Surrogate-model predictions

surrogate r²SCAN+rVV10 predicts that an Ir(111) (Fm-3m)/TiIr3(110) (Pm-3m) stack has an ideal work of separation (W_sep) of 5.01 J m⁻². surrogate r²SCAN+rVV10 predicts that a Mg(0001) (P63/mmc)/YPt3(111) (Pm-3m) stack has an ideal work of separation (W_sep) of 2.63 J m⁻². surrogate r²SCAN+rVV10 predicts that a CsN3(110) (I4/mcm)/AgLaOS(102) (P4/nmm) stack has an ideal work of separation (W_sep) of 0.23 J m⁻². surrogate r²SCAN+rVV10 predicts that a Hf3AlN(001) (Cmcm)/CuS(0001) (P63/mmc) stack has an ideal work of separation (W_sep) of 3.75 J m⁻².